Estimates from a network trained on simulations for materials that may not exist

## K3BS3 in Cm, monoclinic
ML-r2SCAN and r2SCAN+rVV10 results
static permittivity: 6.39

## MgZn2N2 in I4/m, tetragonal
ML-r2SCAN results
static permittivity: 20.9

## Gd4N2SeS2 in C2/m, monoclinic
ML-r2SCAN results
static permittivity: 16.8

## Ag2HgSiTe3S in Cm
ML-r2SCAN and r2SCAN+rVV10 results
static permittivity: 15.3

## Pb3Ta4O13 in R3m, rhombohedral
ML-r2SCAN results
static permittivity: 108

## Bi3GaO6 in R-3, rhombohedral
ML-r2SCAN results
static permittivity: 32.9

## NaGa(CO3)2 in R-3, rhombohedral
ML-r2SCAN results
static permittivity: 7.0

## YAlGaBiIr4S12 in R3m, rhombohedral
ML-r2SCAN and r2SCAN+rVV10 results
static permittivity: 16.5

## AgRhGeS4 in Imma, orthorhombic
ML-r2SCAN results
static permittivity: 14.0

## GeSBrCl in Pna21
ML-r2SCAN and r2SCAN+rVV10 results
static permittivity: 4.59

## NaSnAs in P63mc
ML-r2SCAN and r2SCAN+rVV10 results
static permittivity: 14.2

## ZrAs2Pb2O7 in P1
ML-r2SCAN results
static permittivity: 21.3